# Output of a DFT surrogate for materials that may not exist (not first-principles results)

According to ML-r2SCAN with hybrid band edges, a-Hf0.7Zr0.3O1.45N0.36 on a GaP substrate (remark: a learned potential made the glass; this method failed a lab check) has an electron barrier of 0.85 eV. According to ML-r2SCAN with hybrid band edges, a-Ti0.6Sc0.4O1.8 on a GaN substrate (remark: a learned potential made the glass; this method failed a lab check) has an electron barrier of 0.90 eV. According to ML-r2SCAN with hybrid band edges, a-Tm0.9Ga0.1O1.5 on a Ga2AsP substrate (remark: a learned potential made the glass; this method failed a lab check; 4f levels left out) has an electron barrier of 1.31 eV. At the ML-r2SCAN with hybrid band edges level, amorphous Ba0.7Sr0.3O1 on 4H-SiC (remark: a learned potential made the glass; this method failed a lab check) shows an electron barrier of -0.65 eV. According to ML-r2SCAN with hybrid band edges, after melting in r2SCAN, amorphous HfO2 on GaAs (remark: this method failed a lab check) has an electron barrier of 2.07 eV. According to ML-r2SCAN with hybrid band edges, a-ErAlO3 on a GaN substrate (remark: a learned potential made the glass; this method failed a lab check; 4f levels left out) has an electron barrier of 1.92 eV. At the ML-r2SCAN with hybrid band edges level, amorphous Lu0.7La0.3O1.5 on 4H-SiC (remark: a learned potential made the glass; this method failed a lab check) shows an electron barrier of 0.05 eV. According to ML-r2SCAN with hybrid band edges, amorphous Mg0.8B0.2O1.1 on GaN (remark: a learned potential made the glass; this method failed a lab check) has an electron barrier of 1.73 eV. At the ML-r2SCAN with hybrid band edges level, a-N0.6B0.4O1.5 on a SiGe substrate (remark: a learned potential made the glass; this method failed a lab check) shows an electron barrier of 2.30 eV. According to ML-r2SCAN with hybrid band edges, a-B0.9Nb0.1O1.6 on a 4H-SiC substrate (remark: a learned potential made the glass; this method failed a lab check) has an electron barrier of 1.72 eV. At the ML-r2SCAN with hybrid band edges level, a-Zr0.7Si0.3O2 on a monolayer MoTe2 substrate (remark: a learned potential made the glass; this method failed a lab check) shows an electron barrier of 1.39 eV. According to ML-r2SCAN with hybrid band edges, a-B0.6Si0.4O1.7 on a monolayer WS2 substrate (remark: a learned potential made the glass; this method failed a lab check) has an electron barrier of 3.25 eV. At the ML-r2SCAN with hybrid band edges level, a-Zr0.7Y0.3O1.59N0.18 on a GaN substrate (remark: a learned potential made the glass; this method failed a lab check) shows an electron barrier of 1.19 eV. According to ML-r2SCAN with hybrid band edges, a-Si0.7Sc0.3O1.13N0.48 on a monolayer WSe2 substrate (remark: a learned potential made the glass; this method failed a lab check) has an electron barrier of 1.65 eV. At the ML-r2SCAN with hybrid band edges level, a-Zr0.6Tm0.4O1.8 on a monolayer WS2 substrate (remark: a learned potential made the glass; this method failed a lab check; 4f levels left out) shows an electron barrier of 2.16 eV. At the ML-r2SCAN with hybrid band edges level, amorphous Ho0.8Ta0.2O1.7 on monolayer MoTe2 (remark: a learned potential made the glass; this method failed a lab check; 4f levels left out) shows an electron barrier of 2.55 eV. According to ML-r2SCAN with hybrid band edges, a-Hf0.8Zn0.2O1.8 on a monolayer MoSe2 substrate (remark: a learned potential made the glass; this method failed a lab check) has an electron barrier of 1.85 eV. According to ML-r2SCAN with hybrid band edges, a-Ta2O5 on a Ge substrate (remark: a learned potential made the glass; this method failed a lab check) has an electron barrier of 1.59 eV. At the ML-r2SCAN with hybrid band edges level, a-Ga0.5Sr0.5O0.91N0.23 on a GaN substrate (remark: a learned potential made the glass; this method failed a lab check) shows an electron barrier of 0.82 eV. According to ML-r2SCAN with hybrid band edges, after melting in r2SCAN, a-Ge0.7Si0.3O2 on a Si substrate (remark: this method failed a lab check) has an electron barrier of 1.30 eV. At the ML-r2SCAN with hybrid band edges level, a-Si2Tl2O7 on a 4H-SiC substrate (remark: a learned potential made the glass; this method failed a lab check) shows an electron barrier of 0.23 eV. At the ML-r2SCAN with hybrid band edges level, a-Si0.9Ga0.1O1.42N0.35 on an InP substrate (remark: a learned potential made the glass; this method failed a lab check) shows an electron barrier of 3.73 eV. According to ML-r2SCAN with hybrid band edges, a-Hf0.7Al0.3O1.13N0.48 on a monolayer MoSe2 substrate (remark: a learned potential made the glass; this method failed a lab check) has an electron barrier of 1.58 eV. According to ML-r2SCAN with hybrid band edges, a-BO1.09N0.27 on a 4H-SiC substrate (remark: a learned potential made the glass; this method failed a lab check) has an electron barrier of 3.52 eV.